Machine-learning estimates, not calculations

estimated r²SCAN+rVV10 gives a film of hexagonal Ti(10-11) on TiO₂(101) [P4₂/mnm] (remark: this method failed a lab check: work of separation) a work per unit area to separate the interface into two free surfaces of 3.6 J/m^2.
estimated r²SCAN+rVV10 predicts that a film of orthorhombic Pd₇Se₄(100) on tetragonal Fe₂B(001) has a work per unit area to separate the interface into two free surfaces of 2.88 J/m^2.
estimated r²SCAN+rVV10 predicts that a film of cubic C(110) on pyrochlore Gd₂Ti₂O₇(110) has a work per unit area to separate the interface into two free surfaces of 1.3 J/m^2.
estimated r²SCAN+rVV10 predicts that a film of fcc Pb(111) on cubic SrMg(110) has a work per unit area to separate the interface into two free surfaces of 1.24 J/m^2.
estimated r²SCAN+rVV10 gives a film of tetragonal Ni₃P(110) on monoclinic Ni₃Sn₄(100) a work per unit area to separate the interface into two free surfaces of 2.82 J/m^2.
estimated r²SCAN+rVV10 predicts that a film of fcc Pt(110) on orthorhombic BaSi₂O₅(100) (remark: this method failed a lab check: work of separation) has a work per unit area to separate the interface into two free surfaces of 0.72 J/m^2.
estimated r²SCAN+rVV10 predicts that a film of cubic ZrRu(111) on tetragonal BaS₃(100) (remark: this method failed a lab check: work of separation) has a work per unit area to separate the interface into two free surfaces of 3.15 J/m^2.
estimated r²SCAN+rVV10 predicts that Fd-3m LaRu2(100) on Pnnm PtGe2(010) has a work per unit area to separate the interface into two free surfaces of 2.9 J/m^2.
estimated r²SCAN+rVV10 predicts that a film of cubic ZrC(100) on hexagonal V₂AlC(0001) has a work per unit area to separate the interface into two free surfaces of 3.93 J/m^2.
estimated r²SCAN+rVV10 gives a film of cubic Ir₃Ge₇(110) on monoclinic BiSe₂(100) (remark: this method failed a lab check: work of separation) a work per unit area to separate the interface into two free surfaces of 1.52 J/m^2.
estimated r²SCAN+rVV10 gives Tl(0001) in contact with ThO₂(111) (remark: this method failed a lab check: a work of adhesion's change between two substrates) a reversible work per unit area to separate the interface into two free surfaces of 0.44 J/m^2.
estimated r²SCAN+rVV10 predicts that a film of hexagonal YGa₂(0001) on AuCu3-type TmIn₃(111) has a work per unit area to separate the interface into two free surfaces of 2.11 J/m^2.